Surrogate-model predictions

BaAl2O4 (R3c) | ML-r²SCAN | largest thickness coupling k2 1.69 %
Sr6PrIn3As3N13 (R3m) | ML-HSE (remark: 4f levels left out) | predicted band gap with spin-orbit coupling 2.08 eV